Crystal; Theory; Remark; Young's modulus [GPa]
amorphous W38Ni29P33; ML-r2SCAN; "a learned potential made the glass; the modulus is about 15% above a fully relaxed glass's"; 181